Predictions of a model fitted to DFT for known or invented materials.

## MgTa2N4 in P4122
ML-r2SCAN and HSE06 results
electronic permittivity: 7.9

## Li3Ba2SbO6 in Fddd
ML-PBE0 results
electronic permittivity: 3.4

## SnGe4O9 in C2
ML-r2SCAN and r2SCAN+rVV10 results
electronic permittivity: 3.8

## FeSb(PO4)2 in P21/m
ML-DFT-HSE06 results
electronic permittivity: 3.5

## Y2Bi2O7 in Cm
ML-DFT-r2SCAN results
electronic permittivity: 5.0

## La2Zr2O7 (lanthanum zirconium oxide) in C2/m
ML-PBE0 results
electronic permittivity: 3.3

## HfWO5 in P4/nmm
ML-HSE06, on the structure from r2SCAN+U results
electronic permittivity in HSE06: 3.5

## BaV2O6 (barium metavanadate) in P21/c
ML-DFT-r2SCAN results
electronic permittivity: 5.2